Machine-learning estimates, not calculations

A complex of one Cu atom in an interstitial position and one C atom in an interstitial position at nearest-neighbour separation in 4H-SiC (P63mc) was studied in surrogate HSE06, where its binding energy, neutral complex from neutral partners equals 2.09 eV.
The Y_Hf-O_i pair in monoclinic HfO2 was studied in ML-predicted HSE06, where its Fermi-level-dependent binding energy at the host's own trapped hole's level equals 0.57 eV.